Approximate values from a learned model for known or invented materials (not calculations)

Calculations on Ca2Ru3O8 (space group C2/m) with ML-HSE06 yield a predicted band gap E<sub>g</sub> of 1.8 eV.
With ML-r2SCAN+rVV10, we obtain for trigonal Cu<sub>2</sub>BaGeS<sub>4</sub> (space group No. 152) (remark: without LO-TO splitting) a highest Γ-point phonon frequency of 398 cm-1.
Calculations on migration of the O vacancy in rhombohedral BaZn<sub>5</sub>IrO<sub>7</sub> (barium zinc iridium oxide) (space group No. 166) (path: the easiest) with ML-r2SCAN on a learned potential's paths yield a migration barrier E<sub>m</sub> of 1.6 eV.
Calculations on Na substituting for Zn (Na<sub>Zn</sub>) in trigonal Ba<sub>3</sub>ZnNb<sub>2</sub>O<sub>9</sub> (barium zinc niobium oxide) (space group No. 164) (under the most favorable growth conditions for the defect) with ML-r2SCAN with HSE06 band edges (remark: further charges may be stable) yield a formation energy (E<sub>F</sub> = E<sub>g</sub>/2) of -0.2 eV.
Calculations on rhombohedral SrMnAl<sub>4</sub>Se<sub>8</sub> (strontium manganese aluminum selenide) (space group No. 160) with ML-HSE06 yield a predicted band gap E<sub>g</sub> of 1.4 eV.
With ML-r2SCAN+rVV10, we obtain for the Tl(0001)/ScB<sub>2</sub>(10−11) interface (remark: this method failed a lab check) a work of separation of 1.4 J m⁻².
With ML-r2SCAN with HSE06 band edges, we obtain for SiGe(110) with a NiSb<sub>2</sub> overlayer (remark: this method failed a lab check) an E<sub>c</sub> − E<sub>F</sub> at the interface of 0.8 eV.
With ML-r2SCAN, we obtain for the (0 1 0) surface of orthorhombic Gd<sub>3</sub>BiO<sub>7</sub> (gadolinium bismuth oxide) (space group No. 63) a surface energy of 1.1 J m⁻².